Neural-network predictions

ML-r2SCAN + SOC run on C15H12Br2O3 in P21 finished: SOC-induced conduction-band spin splitting = 0.0 meV
ML-r2SCAN + SOC run on ZnMn3Te4 in P-43m, cubic finished: SOC-induced conduction-band spin splitting = 0.1 meV
ML-r2SCAN + SOC run on InOBr in Pmmn finished: SOC-induced conduction-band spin splitting = 0.0 meV
ML-r2SCAN + SOC run on magnesium fluoride in Pbca, orthorhombic finished: SOC-induced conduction-band spin splitting = 0.0 meV
ML-r2SCAN + SOC run on Ba4Sr2CaRu4O18 in Cc finished: SOC-induced conduction-band spin splitting = 0.3 meV
ML-r2SCAN + SOC run on ordered Ta1.5Nb1.5TlSe2O12 in P-1, triclinic finished: SOC-induced conduction-band spin splitting = 0.0 meV
ML-r2SCAN + SOC run on AgLi2YBr6 in R3 finished: SOC-induced conduction-band spin splitting = 0.7 meV
ML-r2SCAN + SOC run on NaCs2RhF6 in R-3, rhombohedral finished: SOC-induced conduction-band spin splitting = 0.0 meV